compound  space group  functional  summed IR intensity ΣI_IR [km/mol]
orthorhombic strontium hydroxychloride  Pnma  ML-r2SCAN  1001
monoclinic GeS$_3$  P2$_1$/m  ML-r2SCAN+rVV10 and r2SCAN  870
monoclinic calcium zinc selenide CaZn$_5$Se$_6$  C2/m  ML-r2SCAN  3481
orthorhombic Ca$_2$H$_2$IClO$_2$  Pnma  ML-r2SCAN  3373
orthorhombic copper beryllium platinum oxide CuBePtO$_4$  Imma  ML-r2SCAN and HSE06  4050
cubic Cs$_2$Ba$_2$(CO$_3$)$_3$  I2$_1$3  ML-r2SCAN  9425
CoCl3  C2/m  ML-r2SCAN+rVV10 and r2SCAN  356
layered perovskite LaLiTiO$_4$  -  ML-r2SCAN  7903
rhombohedral lithium tin trichloride  R3c  ML-r2SCAN+rVV10 and r2SCAN  1432
rhombohedral francium palladium sulfide FrPd$_2$S$_3$  R$\bar{3}$m  ML-r2SCAN+rVV10 and r2SCAN  478
Dy5Si3O12  Cc  ML-r2SCAN+U and HSE06  17237
tetragonal sodium chromium americium oxide NaCr$_2$AmO$_8$  I$\bar{4}$m2  ML-PBEsol+U  9179
trigonal copper magnesium sulfide Cu$_2$MgS$_2$  P$\bar{3}$m1  ML-r2SCAN  1589
monoclinic calcium magnesium zinc nitride Ca$_6$MgZn$_2$N$_6$  C2  ML-r2SCAN  12862
tetragonal KNaNdNbO$_5$  P4/nmm  ML-r2SCAN and HSE06  5930
monoclinic SrSc(AsS$_4$)$_2$  C2/m  ML-r2SCAN+U and HSE06  4048